Compound  Space group  Functional  Workfunction [eV]
(201) Zr2HfP surface  #86  ML-DFT-r2SCAN  3.59
(10-14) Pd3Mg2As surface  #166  ML-DFT-r2SCAN  4.20